{"formula": "MnCu2", "sg": "Pnma", "case": "(210) surface", "xc": "ML-RPBE", "hydrogen adsorption energy calculated with the RPBE functional [eV]": -0.3}
{"formula": "RhZrMg2 (001) surface", "sg": "P4mm, No. 99", "xc": "ML-RPBE", "hydrogen adsorption energy calculated with the RPBE functional [eV]": -0.2}
{"formula": "Sn4Ag4Ce3 (121) surface", "sg": "Immm, No. 71", "xc": "ML-r²SCAN", "E_ads(Cl) from r2SCAN [eV]": -2.2}
{"formula": "Na3OHTe (0001) surface", "sg": "R3m, No. 160", "xc": "ML-r²SCAN", "r²SCAN adsorption energy of CH3 [eV]": 1.6}
{"formula": "Co2VScSb2 (11-2) surface", "sg": "Cm, No. 8", "xc": "ML-r²SCAN", "r²SCAN adsorption energy of CO [eV]": -2.7}
{"formula": "TaYC2 (121) surface", "sg": "Pnma, No. 62", "xc": "an ML model of the study of adsorption in HSE06 (starting from r2SCAN's structures)", "energy of adsorption of CO from the Heyd–Scuseria–Ernzerhof (HSE06) functional [eV]": -1.9}
{"formula": "InLaTeS (011) surface", "sg": "P2_1/c, No. 14", "xc": "an ML model of the study of adsorption in HSE06 (starting from r2SCAN+rVV10's structures)", "HSE06 ΔE_ads(S) [eV]": -0.4}
{"formula": "Mn2GaC", "sg": "F222", "case": "(111) surface", "xc": "ML-RPBE", "*CO adsorption energy ΔE from RPBE [eV]": -1.3}